Learned estimates of DFT results for known or invented materials

ML-r2SCAN+rVV10 with HSE06 band edges predicts that TiAl(101)/KMgF$_{3}$(110) (cubic perovskite structure) has an electron barrier height of 2.7 eV.
ML-DFT (r2SCAN) gives a (11$\bar{1}$)-oriented surface of Zn$_{2}$MoSiN$_{4}$ (P1) a VBM depth below vacuum of 4.4 eV.
ML-DFT (r2SCAN) gives the LaSi$_{2}$/CdSe(0001) interface an interface energy of -1.4 J m-2.
ML-DFT (r2SCAN) predicts that the (010) surface of TiLi3RbO4 (P-1, triclinic) (from the bulk band edges) has a VBM depth below vacuum of 4.8 eV.
ML-DFT (r2SCAN) gives lithium tin iodide (LiSnI$_{3}$) (Cmc2$_{1}$) a high-frequency dielectric constant of 5.1.
ML-DFT (r2SCAN) predicts that NaTlI$_{2}$Br$_{2}$O$_{12}$ (P2$_{1}$) (for T = 300 K) has a κ$_{lat}$ without phonon-isotope scattering of 0.7 W m⁻¹ K⁻¹.
ML-r2SCAN+rVV10 with HSE06 band edges gives Y at the Cd position in AgCuCdSiTe$_{4}$ (I$\bar{4}$) (remark: further charges may be stable) an E(0/1−) - E$_{VBM}$ of 1.2 eV.
ML-DFT (r2SCAN) predicts that melt-quenched amorphous Ge$_{49}$Sb$_{7}$Se$_{44}$ (remark: a learned potential made the glass) has a total dielectric constant (electronic + ionic) of 22.
ML-hybrid DFT (HSE06) gives La on Hg's site in HgGa4As4Se (R3m) (remark: further charges may be stable) an E(1+/0) - E$_{VBM}$ of 1.0 eV.
ML-r2SCAN+U predicts that a (01$\bar{1}$5)-oriented surface of barium yttrium oxide (BaY$_{2}$O$_{4}$) (R$\bar{3}$m) has a VBM depth below vacuum of 4.6 eV.
ML-r2SCAN+rVV10 with HSE06 band edges predicts that Pm$\bar{3}$m RuAl(110) on a R$\bar{3}$m RbDyS$_{2}$(0001) substrate, fit 2 (remark: this method failed a lab check; 4f levels left out) has an electron barrier height of 2.9 eV.
ML-DFT (r2SCAN) gives the Pd$_{2}$Ge/CdS(000$\bar{1}$) interface an interface energy of 1.0 J m-2.
ML-DFT (r2SCAN) predicts that the (10-14) surface of Li2PbZr3N4 (R-3m) has a surface energy σ of 1.0 J m-2.
ML-HSE06+SOC predicts that GaP0.375Sb0.625/Al0.5Ga0.5As0.375Sb0.625 on Si0.5Ge0.5(110) (remark: this method failed a lab check) has a hole barrier from GaP$_{0.375}$Sb$_{0.625}$ into Al$_{0.5}$Ga$_{0.5}$As$_{0.375}$Sb$_{0.625}$ of 0.1 eV.
ML-DFT (r2SCAN) gives barium magnesium aluminum fluoride (Ba$_{6}$MgAlF$_{17}$) (R$\bar{3}$) a predicted bandgap of 7.6 eV.
ML-r2SCAN+rVV10 gives mercury chromium oxide (HgCr$_{2}$O$_{7}$) (P3$_{2}$) (remark: without LO-TO splitting) a highest optical phonon frequency at Γ of 1040 1/cm.